Q: What does ML-HSE06 hybrid DFT give for Ca7Cl2F12 (P-6)?
A: The optical dielectric constant is 2.44.

Q: What does ML-HSE06 hybrid DFT give for PuMoO4 (P21/c)?
A: The optical dielectric constant is 7.87.

Task: estimate the ML-r2SCAN and r2SCAN+rVV10 result for LaAlSe3 (C2/m).
Answer: optical dielectric constant 6.95

Task: estimate the ML-HSE06 hybrid DFT result for LiCoRuO4 (P4122).
Answer: optical dielectric constant 5.78

Task: estimate the ML-r2SCAN meta-GGA result for HgGe16O32 (P2/m).
Answer: optical dielectric constant calculated with r2SCAN 3.79

Q: What does ML-r2SCANh give for Ag2BeGeO4 (R-3m)?
A: The optical dielectric constant is 4.80.

Task: estimate the ML-r2SCAN meta-GGA result for Mg2Ti3O8 (P4332).
Answer: optical dielectric constant 4.28

Q: What does ML-r2SCAN+U and HSE06 give for CoTcO3 (Pnma)?
A: The optical dielectric constant is 6.96.

Q: What does ML-r2SCAN meta-GGA give for LiLa2US6 (P21/c)?
A: The optical dielectric constant calculated with r2SCAN is 6.60.

Q: What does ML-r2SCAN meta-GGA give for Sn3RuS4 (P63mc)?
A: The optical dielectric constant calculated with r2SCAN is 11.7.

Task: estimate the ML-r2SCAN and r2SCAN+rVV10 result for Ba2SnSe2S2 (P21/m).
Answer: optical dielectric constant 5.19

Task: estimate the ML-r2SCAN meta-GGA result for Y3Bi5O8I4Br4 (P4mm).
Answer: optical dielectric constant calculated with r2SCAN 5.63

Task: estimate the ML-HSE06 hybrid DFT result for Tb2Co(SO4)2(TeO3)2 (P-1).
Answer: optical dielectric constant 3.14

Task: estimate the ML-r2SCAN meta-GGA result for Cs21TlGe7O7F38 (P21/m).
Answer: optical dielectric constant calculated with r2SCAN 2.24

Q: What does ML-HSE06 hybrid DFT give for NiTe6O13 (R-3)?
A: The optical dielectric constant is 4.64.

Task: estimate the ML-HSE06 hybrid DFT result for FrAs3O8 (C2/c).
Answer: optical dielectric constant 2.97